* BaCaLaWO6 (space group P-1): ML-r2SCAN+U 11 component of the elastic stiffness tensor in Voigt notation 202 GPa
* tetragonal Ba2 Bi3 N2 Ti4 (space group I4/mmm): ML-r2SCAN+rVV10 11 component of the elastic stiffness tensor in Voigt notation 137 GPa
* Sr2Pt3AgGa4 (space group P-4m2): ML-DFT (r2SCAN) 11 component of the elastic stiffness tensor in Voigt notation 128 GPa
* Ca5Mg8Cu5Pd2 (space group P4/mmm): ML-DFT (r2SCAN) 11 component of the elastic stiffness tensor in Voigt notation 68 GPa
* tetragonal Al1 Ba2 S3 Sn4 (space group P4̄m2): ML-DFT (r2SCAN) 11 component of the elastic stiffness tensor in Voigt notation 64 GPa
* monoclinic Mn1 Ni1 Re1 (space group P2₁/m): ML-DFT (r2SCAN) 11 component of the elastic stiffness tensor in Voigt notation 356 GPa
* tetragonal Al12 La2 Ru7 (space group I4₁md): ML-DFT (r2SCAN) 11 component of the elastic stiffness tensor in Voigt notation 246 GPa
* ScSbO3 (space group R-3): ML-r2SCAN+U 11 component of the elastic stiffness tensor in Voigt notation 165 GPa
* orthorhombic Fe1 Mo3 N1 (space group Cmcm): ML-DFT (r2SCAN) 11 component of the elastic stiffness tensor in Voigt notation 419 GPa
* tetragonal Hf1 In9 Si2 (space group P4/mmm): ML-DFT (r2SCAN) 11 component of the elastic stiffness tensor in Voigt notation 72 GPa
* hexagonal Cu1 Hf1 Sn1 (space group P6₃mc): ML-DFT (r2SCAN) 11 component of the elastic stiffness tensor in Voigt notation 217 GPa
* tetragonal Au2 Ca1 Ni1 (space group P4/mmm): ML-DFT (r2SCAN) 11 component of the elastic stiffness tensor in Voigt notation 136 GPa
* cubic Al4 Mg1 S7 (space group F4̄3m): ML-DFT (r2SCAN) 11 component of the elastic stiffness tensor in Voigt notation 106 GPa
* orthorhombic Er2 Hf1 S5 (space group Pbam): ML-r2SCAN+rVV10 11 component of the elastic stiffness tensor in Voigt notation 147 GPa
* monoclinic Cu1 In3 Si2 (space group C2/m): ML-DFT (r2SCAN) 11 component of the elastic stiffness tensor in Voigt notation 94 GPa
* InTaSe4 (space group P-1): ML-r2SCAN+rVV10 11 component of the elastic stiffness tensor in Voigt notation 52 GPa
* tetragonal Ba2 Fe1 Hg1 Mn2 Sb2 (space group P4/mmm): ML-DFT (r2SCAN) 11 component of the elastic stiffness tensor in Voigt notation 79 GPa
* orthorhombic Bi2 O7 W1 (space group Pca2₁): ML-DFT (r2SCAN) 11 component of the elastic stiffness tensor in Voigt notation 154 GPa
* Ti2Mn3C4 (space group C2/m): ML-DFT (r2SCAN) 11 component of the elastic stiffness tensor in Voigt notation 368 GPa
* BaCuC (space group C2/m): ML-r2SCAN+rVV10 11 component of the elastic stiffness tensor in Voigt notation 86 GPa
* orthorhombic Ag10 La1 Ru2 (space group Cmcm): ML-DFT (r2SCAN) 11 component of the elastic stiffness tensor in Voigt notation 154 GPa
* tetragonal As1 Ba1 Ca1 F1 (space group P4/nmm): ML-r2SCAN+rVV10 11 component of the elastic stiffness tensor in Voigt notation 76 GPa
* rhombohedral Al3 O12 Pb4 Pd1 (space group R3̄m): ML-r2SCAN+U 11 component of the elastic stiffness tensor in Voigt notation 299 GPa
* La7ScP8 (space group F-43m): ML-r2SCAN+rVV10 11 component of the elastic stiffness tensor in Voigt notation 126 GPa